Estimates, from a fitted model

Table. ML-estimated band gap [eV].
Na<sub>0.2</sub>InAg<sub>0.8</sub>O<sub>2</sub> | 2.7
Tl<sub>4</sub>Sn<sub>0.2</sub>Pb<sub>0.8</sub>I<sub>6</sub> | 2.3
Ba<sub>5</sub>Al<sub>4</sub>Te<sub>4</sub>S<sub>7</sub> (Imm2, No. 44) | 2.8
Sc2S2.25Te0.75 | 1.4
BCu0.9Te2Ag0.1 | 2.1
NdBaRbS<sub>3</sub> | 3.5
Li0.33Zn0.5Si1.5Ga0.67N3 | 4.7
TbAlS2O4 | 4.2
Al<sub>2</sub>FeS<sub>4</sub> (Fd-3m, No. 227) | 2.0
CsMg0.4Mo1.6O6 | 3.6
Zn<sub>2</sub>LaSe<sub>4</sub> | 1.9
AgLiSeF | 1.6
Cu(NZrS)<sub>2</sub> | 1.1
Cs<sub>3</sub>Cr<sub>2</sub>P<sub>3</sub>O<sub>12</sub> | 3.1
K5SiAs3 | 1.3
PHg3BrO4 | 3.0
Ni<sub>0.88</sub>Nb<sub>0.12</sub>O | 3.1
Cs2ZnSe2 | 3.5
LiMgP<sub>0.84</sub>V<sub>0.16</sub>O<sub>4</sub> (Pnma, No. 62) | 4.2
Zn(NO<sub>3</sub>)<sub>2</sub> | 4.5
Zr<sub>0.12</sub>Cd<sub>2</sub>P<sub>2.88</sub>I | 1.8
RbEuBiO<sub>3</sub> (P2<sub>1</sub>/c, No. 14) | 1.7
Sr2AsBr | 2.1
RbEu<sub>0.92</sub>Ca<sub>0.08</sub>Br<sub>3</sub> | 3.0